Approximate values from a learned model (not first-principles results).

ML-DFT-r2SCAN predicts that InPdSc₄Zn₂ in R3̄m, no. 166 has a Drude plasma energy ħΩ_p of 3.67 eV.

ML-DFT-r2SCAN gives AlBa₂Ge in I4̄m2, no. 119 a Drude plasma energy ħΩ_p of 1.92 eV.

ML-DFT-r2SCAN gives Cu5Sn2 in R32 a Drude plasma energy ħΩ_p of 6.37 eV.

ML-DFT-r2SCAN predicts that BiLa₃N₇Zr₅ in P222₁, no. 17 has a Drude plasma energy ħΩ_p of 2.79 eV.

ML-DFT-r2SCAN predicts that C₃Mo₂TiZr in Cm, no. 8 has a Drude plasma energy ħΩ_p of 3.78 eV.

ML-r2SCAN+rVV10 predicts that C₅Sr₆ in P6̄2m, no. 189 has a Drude plasma energy ħΩ_p of 1.74 eV.

ML-DFT-r2SCAN predicts that WFe2Be3 in P6/mmm has a Drude plasma energy ħΩ_p of 3.18 eV.

ML-DFT-r2SCAN predicts that Al₈NiPd₆Ta in C2/m, no. 12 has a Drude plasma energy ħΩ_p of 4.61 eV.

ML-DFT-r2SCAN predicts that Cu₃In₆Ni₅Y₆ in Pmma, no. 51 has a Drude plasma energy ħΩ_p of 2.81 eV.

ML-DFT-r2SCAN predicts that Al₉BaCu in P6₃/mmc, no. 194 has a Drude plasma energy ħΩ_p of 4.71 eV.

ML-DFT-r2SCAN predicts that In₉Mg₃Rh₂V₈ in Pmm2, no. 25 has a Drude plasma energy ħΩ_p of 1.70 eV.

ML-DFT-r2SCAN predicts that TaPt2Cu in I4/mmm has a Drude plasma energy ħΩ_p of 3.27 eV.

ML-DFT-r2SCAN gives Ir₈MnNi₃Zr₅ in Cm, no. 8 a Drude plasma energy ħΩ_p of 2.68 eV.

ML-DFT-r2SCAN predicts that Cu₃La₂Si₅ in Ibam, no. 72 has a Drude plasma energy ħΩ_p of 3.59 eV.

ML-DFT-r2SCAN predicts that In₂Pt₈Sb in P4/mmm, no. 123 has a Drude plasma energy ħΩ_p of 3.23 eV.

ML-DFT-r2SCAN predicts that Fe₂Ni₃Pt₃ in Pmmm, no. 47 has a Drude plasma energy ħΩ_p of 5.43 eV.

ML-DFT-r2SCAN gives InTa2Mo8 in C2/m a Drude plasma energy ħΩ_p of 3.84 eV.

ML-DFT-r2SCAN gives Ga₂Pd₂Sm in I4/mmm, no. 139 a Drude plasma energy ħΩ_p of 5.67 eV.

ML-DFT-r2SCAN predicts that Na2Pd3P in P4332 has a Drude plasma energy ħΩ_p of 2.26 eV.

ML-r2SCAN+rVV10 predicts that AgNa2InTe4 in Pmm2 has a Drude plasma energy ħΩ_p of 2.41 eV.

ML-DFT-r2SCAN predicts that Nd2Ga5Y in Cmcm has a Drude plasma energy ħΩ_p of 2.74 eV.

ML-DFT-r2SCAN gives FeLaSn in Cc, no. 9 a Drude plasma energy ħΩ_p of 1.06 eV.

ML-DFT-r2SCAN gives AlCu₃Si₄Y₂ in P4̄m2, no. 115 a Drude plasma energy ħΩ_p of 3.47 eV.

ML-DFT-r2SCAN gives C₈NbTi₇ in Fm3̄m, no. 225 a Drude plasma energy ħΩ_p of 4.40 eV.